crystal & symmetry & theory & remark & result \\
\hline
CaW$_3$Zn$_2$ & #191 & ML-r2SCAN+rVV10 & - & shear modulus 67 GPa \\
CuZn(110) on NaF(001) (rock salt structure) & - & ML-r2SCAN+rVV10 & this method failed a lab check & W$_{sep}$ 0.32 J/m^2 \\